ML WS2 in contact with ZrN (100) by ML-r2SCAN+rVV10 -> unrelaxed W_sep 1.05 J m⁻²
ML PdSe2 in contact with IrTe2 by ML-r2SCAN+rVV10 -> unrelaxed W_sep 0.33 J m⁻²
ML Bi2Se3 in contact with Fe (100) by ML-r2SCAN+rVV10 -> unrelaxed W_sep 4.03 J m⁻²
ML GaSe in contact with Ru (10-10) by ML-r2SCAN+rVV10 -> unrelaxed W_sep 1.25 J m⁻²